Machine-learning estimates, not calculations

Task: estimate the ML-predicted DFT-HSE06 result for C_O-Coᵢ in monoclinic HfO₂ (space group P2₁/c, monoclinic).
Answer: binding energy of the complex for neutral defects (energy released on pairing) 3.17 eV

Q: What does ML-predicted DFT-HSE06 give for B_Si-Coᵢ in 4H-SiC (remark: shallow levels aren't counted)?
A: The (-1/0) acceptor level above the valence band is 3.05 eV.

Task: estimate the ML-predicted DFT-HSE06 result for Feᵢ-Liᵢ in wurtzite GaN (space group P6₃mc, hexagonal).
Answer: binding energy of the complex for neutral defects (energy released on pairing) 0.25 eV

Q: What does surrogate DFT-HSE06 give for a B atom occupying a Zn lattice site paired with an O-site vacancy in InGaZnO4 (IGZO) (space group P2/m, No. 10) (compositionally ordered alloy)?
A: The binding energy of the complex for B_Zn⁺¹ + V_O⁺² ⇌ (B_Zn-V_O)⁺³ (energy released on pairing) is 0.16 eV.

Q: What does ML-predicted DFT-HSE06 give for P_Zr-Y_Zr in monoclinic ZrO₂ (space group P2₁/c, monoclinic)?
A: The binding energy of the complex for P_Zr⁺¹ + Y_Zr⁰ ⇌ (P_Zr-Y_Zr)⁺¹ (energy released on pairing) is 0.76 eV.

Task: estimate the estimated DFT-HSE06 result for Ga_W-Sn_W in 2H-WSe₂.
Answer: binding energy of the complex for Ga_W⁻² + Sn_W⁻¹ ⇌ (Ga_W-Sn_W)⁻³ (energy released on pairing) -0.52 eV

Task: estimate the estimated DFT-HSE06 result for Crᵢ-Fᵢ in bixbyite In₂O₃ (remark: shallow levels aren't counted).
Answer: (+1/+2) double donor level above the valence band 1.69 eV

Task: estimate the ML-estimated DFT-HSE06 result for diffusion of the W_Ga-V_Ga complex in β-Ga₂O₃ (space group C2/m, monoclinic) (q=0).
Answer: migration barrier 3.01 eV

Task: estimate the surrogate DFT-HSE06 result for P on Ge's site next to interstitial Fe in diamond-cubic Ge (space group Fd-3m).
Answer: binding energy of the complex for Fermi level at the valence band maximum (energy released on pairing) -0.27 eV

Task: estimate the surrogate DFT-HSE06 result for Ag_Zr-In_Zr in ordered Hf₀.₅Zr₀.₅O₂ (space group Pc, monoclinic) (an ordered alloy).
Answer: binding energy of the complex for neutral defects (energy released on pairing) 0.75 eV

Task: estimate the ML-estimated DFT-HSE06 result for Mg_B-Kᵢ in h-BN (remark: shallow levels aren't counted).
Answer: (+1/+2) double donor level above the valence band 0.07 eV

Task: estimate the ML-estimated DFT-HSE06 result for interstitial Co next to interstitial Fe in diamond cubic Si (space group Fd-3m).
Answer: binding energy of the complex for Coᵢ⁰ + Feᵢ⁰ ⇌ (Coᵢ-Feᵢ)⁰ (energy released on pairing) 0.34 eV

Task: estimate the surrogate DFT-HSE06 result for La_Si-Zn_Si in β-Si₃N₄ (remark: shallow levels aren't counted).
Answer: (-1/0) acceptor level above the valence band 1.05 eV

Task: estimate the ML-DFT-r2SCAN result for In migration by the interstitial mechanism in Si2N2O (space group Cmc21) (orthorhombic, charge +3).
Answer: migration barrier 0.94 eV

Q: What does estimated DFT-HSE06 give for Be_Al-P_N in wurtzite AlN?
A: The binding energy of the complex for Be_Al⁻¹ + P_N⁰ ⇌ (Be_Al-P_N)⁻¹ (energy released on pairing) is 0.53 eV.

Q: What does ML-DFT-HSE06 give for La_In-P_In in zinc-blende InP (space group F-43m, cubic) (remark: shallow levels aren't counted)?
A: The (+1/+2) double donor level below the conduction band is 0.39 eV.

Task: estimate the ML-DFT-HSE06 result for substitutional vanadium on the Ge site complexed with F at an interstitial site in zinc-blende Si₀.₅Ge₀.₅ (an ordered alloy).
Answer: binding energy of the complex for neutral defects (energy released on pairing) 1.97 eV

Q: What does ML-DFT-HSE06 give for Li_Sc-Mg_Sc in C-type Sc₂O₃?
A: The binding energy of the complex for Li_Sc⁻² + Mg_Sc⁻¹ ⇌ (Li_Sc-Mg_Sc)⁻³ (energy released on pairing) is -0.41 eV.

Q: What does ML-predicted DFT-HSE06 give for Hf_Al-Ta_Al in theta-Al₂O₃?
A: The binding energy of the complex for Hf_Al⁻¹ + Ta_Al⁻¹ ⇌ (Hf_Al-Ta_Al)⁻² (energy released on pairing) is 1.2 eV.

Q: What does estimated DFT-HSE06 give for C_O-F_O in hexagonal La₂O₃ (space group P-3m1, trigonal) (remark: shallow levels aren't counted)?
A: The (0/+1) donor level above the valence band is 2.98 eV.

Task: estimate the ML-DFT-HSE06 result for Al on C's site next to interstitial N in C (space group Fd-3m) (remark: shallow levels aren't counted).
Answer: (+1/+2) double donor level above the valence band 0.08 eV

Q: What does ML-DFT-HSE06 give for Br_O-C_O in α-quartz GeO₂ (remark: shallow levels aren't counted)?
A: The (-1/0) acceptor level above the valence band is 3.69 eV.

Q: What does surrogate DFT-HSE06 give for S on As's site next to interstitial Li in zinc-blende GaAs (space group F-43m)?
A: The binding energy of the complex for Fermi level at the conduction band minimum (energy released on pairing) is -0.03 eV.

Task: estimate the ML-predicted DFT-HSE06 result for Sr_Ga-Y_Ga in cubic GaP (remark: shallow levels aren't counted).
Answer: (0/+1) donor level above the valence band 0.1 eV

Task: estimate the ML-predicted DFT-HSE06 result for Ti_Mo-Moᵢ in molybdenite (MoS₂) (space group P6₃/mmc, hexagonal).
Answer: binding energy of the complex for Ti_Mo⁻² + Moᵢ⁺² ⇌ (Ti_Mo-Moᵢ)⁰ (energy released on pairing) 2.29 eV

Q: What does ML-predicted DFT-HSE06 give for P_Si-Zn_Si in low quartz (SiO₂) (remark: shallow levels aren't counted)?
A: The (0/+1) donor level above the valence band is 0.86 eV.